Throughout this document, values are a machine-learned model's estimates of what the named functional would produce, not calculations or measurements. Some random noise has been added.

Estimated work of separation after relaxation for the Rh(111)/Li2CO3(001) interface with an amount of S equivalent to 1/2 ML (remark: not checked against measurements) (ML-predicted r²SCAN): 0.04 J m-2.
In the ML-predicted HSE06 description of the Mn–Cu complex (Mn$_\text{i}$–Cu$_\text{i}$) in 2H-tungsten(IV) selenide, the binding energy (positive if they attract) (between neutral defects) is 0.02 eV.
Within ML-predicted HSE06, the binding energy (positive if they attract) (between neutral defects) for a defect pair of a Be-for-Ga substitution and a S-for-P substitution (BeGa–SP) in GaP comes to 2.28 eV.
Method: ML-predicted HSE06; property: binding energy for neutral pair from neutral constituents (> 0 is attractive); structure: a W interstitial defect complexed with a substitutional Co dopant in Si; value: 2.4 eV.
ML-predicted r²SCAN puts the best-site segregation energy for one Pd atom in an interstitial position at an interface site in the PdSn3/SiGe(001) stack (remark: an idealized interface) at -2.2 eV.
Next is one vanadium atom in an interstitial position at the buried interface of Ti3Au-covered Si(001) (remark: an idealized interface), where ML-predicted r²SCAN puts the segregation energy (minimum dopant energy over interface sites minus its energy within the semiconductor) at -2.62 eV.
When a substitutional beryllium impurity at the boron site adjacent to a substitutional nitrogen impurity at the arsenic site in cubic boron arsenide is treated with ML-predicted HSE06, the association energy (neutral pair from neutral constituents, energy cost of separating the pair) is about 1.81 eV.
Based on ML-predicted HSE06, the sequential binding energy (energy with which the preformed neutral cluster holds one further neutral interstitial) for a monovacancy with four Ge substituted in its first shell in Si-I after capturing C at an interstitial site is estimated at 5.3 eV.
When one Al atom in an interstitial position at the plane of contact between Sc and Ge(111) (remark: an idealized interface) is treated with ML-predicted r²SCAN, the segregation energy (minimum dopant energy over interface sites minus its energy within the semiconductor) is about -3.57 eV.
The complex binding energy for neutral defects (energy cost of separating the pair) that ML-predicted HSE06 assigns to a substitutional Br impurity at the N site complexed with a substitutional Mo impurity at the B site (BrN–MoB) in zinc-blende BN is about 0.18 eV.
Based on ML-predicted r²SCAN+rVV10, the impurity-modified work of separation for Ni(111) in contact with Hf-terminated SrHfO3(010) across an interface containing an amount of B equivalent to 0.15 ML (remark: this method failed a lab check: a work of adhesion's change between two substrates) is estimated at 2.2 J m-2.
With the ML-predicted r²SCAN functional, the segregation energy per dopant atom for As on a host lattice site where PtGe2 meets Ge(111) (remark: an idealized interface) works out to -1.00 eV.
Note that the ML-predicted HSE06 neutral-interstitial binding energy for a cluster of three Sb substituted next to a vacancy in diamond-cubic Ge (Fd-3m) after capturing the Ru interstitial is 2.13 eV.
Within the ML-predicted r²SCAN approximation, the energy of segregation (dopant at the optimal interface site minus dopant in the semiconductor) for Be at a site normally held by Si where CoSi meets Si(110) (remark: an idealized interface) takes the value -2.0 eV.
The predicted pair binding energy (neutral charge states, negative if unbound) for a complex of an added N atom on top of the layer and C at a site normally held by Se at nearest-neighbour separation in monolayer WSe2, using ML-predicted HSE06, is 2.1 eV.
The short answer is that the ML-predicted HSE06 binding energy (positive if they attract) (between neutral defects) for F on C's site next to interstitial Li in 4H-SiC (P63mc) is 1.3 eV.
Checked the ML-predicted HSE06 E_bind for neutral defects (energy released on pairing) for the zirconium–carbon complex (Zr_Hf–C_i) in HfO2 (#29) and got about 0.8 eV.
If ML-predicted r²SCAN is used for an extra Cu atom between lattice sites placed at the ReSi (relaxed from COD 4124670)-on-SiGe(001) interface (remark: an idealized interface), the resulting segregation energy (minimum dopant energy over interface sites minus its energy within the semiconductor) is -1.6 eV.
